Surrogate-model predictions

According to ML-predicted r²SCAN+rVV10, the cubic V3Sb(110)/cubic NaBr(110) interface (remark: this method failed a lab check: work of separation) has a work of separation of 0.83 J/m².

At the ML-predicted r²SCAN+rVV10 level, the body-centered cubic Nb(100)/orthorhombic VB(010) interface shows a work of separation of 5.02 J/m².

At the ML-predicted r²SCAN+rVV10 level, the Cu3Au-type NbIr3(110)/hexagonal YSi2(10-11) interface shows a work of separation of 4.29 J/m².

According to ML-predicted r²SCAN+rVV10, the interface between Co(0001) and V-terminated SrVO3(001) (remark: this method has passed no lab check, and failed one on pairs that react) has a work of separation of 1.97 J/m².